ML estimates for known or invented materials (not simulated directly).

## Hg0.1875Zn0.8125S0.125Te0.875/Hg0.25Mg0.75S on GaAs(001)
ML-HSE06 + SOC results
remark: this method failed a lab check
conduction band offset ΔEc (positive if lower in Hg0.1875Zn0.8125S0.125Te0.875): -0.47 eV

## InxAl1−xAs (x = 0.875)/AlAs1−xSbx (x = 0.9375) heterostructure, pseudomorphic on GaSb(110)
ML-HSE06 + SOC results
remark: this method failed a lab check
conduction band offset ΔEc (positive if lower in In0.875Al0.125As): 1.31 eV

## In0.25Al0.75As/In0.5625Ga0.4375As on InAs(110)
ML-HSE06 + SOC results
remark: this method failed a lab check
conduction band offset ΔEc (positive if lower in In0.25Al0.75As): -0.77 eV

## aluminum antimonide/Hg0.5Mg0.5Se0.625Te0.375 heterostructure, pseudomorphic on GaSb(110)
ML-HSE06 + SOC results
remark: this method failed a lab check
conduction band offset ΔEc (positive if lower in AlSb): -1.08 eV

## InxGa1−xAs (x = 0.5)/Al0.125Ga0.875As0.875Sb0.125 heterostructure, pseudomorphic on In0.25Al0.75As(001)
ML-HSE06 + SOC results
remark: this method failed a lab check
conduction band offset ΔEc (positive if lower in In0.5Ga0.5As): 0.36 eV

## AlxGa1−xAs (x = 0.5)/cadmium selenide heterostructure, pseudomorphic on GaAs(001)
ML-HSE06 + SOC results
remark: this method failed a lab check
conduction band offset ΔEc (positive if lower in Al0.5Ga0.5As): -1.10 eV

## GaSb/Al0.125Ga0.875Sb on In0.5625Ga0.4375As(001)
ML-HSE06 + SOC results
remark: this method failed a lab check
conduction band offset ΔEc (positive if lower in GaSb): 0.01 eV

## InxAl1−xN (x = 0.3125)/AlxGa1−xN (x = 0.25) heterostructure, pseudomorphic on AlN(0001)
ML-HSE06 + SOC results
remark: this method failed a lab check
conduction band offset ΔEc (positive if lower in In0.3125Al0.6875N): 0.63 eV

## InxAl1−xAs (x = 0.125)/germanium heterostructure, pseudomorphic on GaAs(001)
ML-HSE06 + SOC results
remark: this method failed a lab check
conduction band offset ΔEc (positive if lower in In0.125Al0.875As): -0.07 eV

## indium phosphide/MgS1−xTex (x = 0.4375) heterostructure, pseudomorphic on GaAs(110)
ML-HSE06 + SOC results
remark: this method failed a lab check
conduction band offset ΔEc (positive if lower in InP): 0.55 eV

## Si/GaAs0.5Sb0.5 on GaAs(110)
ML-HSE06 + SOC results
remark: this method failed a lab check
conduction band offset ΔEc (positive if lower in Si): 0.40 eV

## InxGa1−xP (x = 0.6875)/Cd0.375Mg0.625S0.125Se0.6875Te0.1875 heterostructure, pseudomorphic on GaSb(001)
ML-HSE06 + SOC results
remark: this method failed a lab check
conduction band offset ΔEc (positive if lower in In0.6875Ga0.3125P): 0.50 eV

## indium arsenide/GaP1−xSbx (x = 0.8125) heterostructure, pseudomorphic on InP(001)
ML-HSE06 + SOC results
remark: this method failed a lab check
conduction band offset ΔEc (positive if lower in InAs): 0.95 eV

## InxGa1−xAs (x = 0.8125)/Hg0.1875Cd0.8125S0.6875Se0.3125 heterostructure, pseudomorphic on InP(110)
ML-HSE06 + SOC results
remark: this method failed a lab check
conduction band offset ΔEc (positive if lower in In0.8125Ga0.1875As): -0.05 eV

## In0.5625Al0.4375As/In0.5625Al0.4375As0.8125P0.1875 on GaAs0.1875Sb0.8125(001)
ML-HSE06 + SOC results
remark: this method failed a lab check
conduction band offset ΔEc (positive if lower in In0.5625Al0.4375As): 0.08 eV

## GaN/In0.3125Ga0.6875N on GaN(10−10)
ML-HSE06 + SOC results
remark: this method failed a lab check
conduction band offset ΔEc (positive if lower in GaN): -0.75 eV

## In0.375Ga0.625As0.875Sb0.125/In0.125Al0.4375Ga0.4375Sb heterostructure, pseudomorphic on In0.75Al0.25As(001)
ML-HSE06 + SOC results
remark: this method failed a lab check
conduction band offset ΔEc (positive if lower in In0.375Ga0.625As0.875Sb0.125): 1.04 eV

## Al0.25Ga0.75As0.875P0.125/InxAl1−xAs (x = 0.5625) heterostructure, pseudomorphic on In0.3125Ga0.6875As0.9375P0.0625(001)
ML-HSE06 + SOC results
remark: this method failed a lab check
conduction band offset ΔEc (positive if lower in Al0.25Ga0.75As0.875P0.125): -0.14 eV

## silicon/InxAl1−xP (x = 0.5) heterostructure, pseudomorphic on Si0.5Ge0.5(001)
ML-HSE06 + SOC results
remark: this method failed a lab check
conduction band offset ΔEc (positive if lower in Si): 0.54 eV

## indium antimonide/magnesium telluride heterostructure, pseudomorphic on InAs(110)
ML-HSE06 + SOC results
remark: this method failed a lab check
conduction band offset ΔEc (positive if lower in InSb): 0.93 eV

## Al0.5625Ga0.4375As/In0.875Ga0.125As on InP(001)
ML-HSE06 + SOC results
remark: this method failed a lab check
conduction band offset ΔEc (positive if lower in Al0.5625Ga0.4375As): -0.90 eV

## In0.125Ga0.875As0.25Sb0.75/gallium phosphide heterostructure, pseudomorphic on CdSe0.375Te0.625(110)
ML-HSE06 + SOC results
remark: this method failed a lab check
conduction band offset ΔEc (positive if lower in In0.125Ga0.875As0.25Sb0.75): -0.33 eV

## In0.4375Al0.125Ga0.4375As/gallium arsenide heterostructure, pseudomorphic on GaAs(001)
ML-HSE06 + SOC results
remark: this method failed a lab check
conduction band offset ΔEc (positive if lower in In0.4375Al0.125Ga0.4375As): 0.21 eV

## In0.0625Al0.6875Ga0.25Sb/AlSb on GaSb(001)
ML-HSE06 + SOC results
remark: this method failed a lab check
conduction band offset ΔEc (positive if lower in In0.0625Al0.6875Ga0.25Sb): -0.01 eV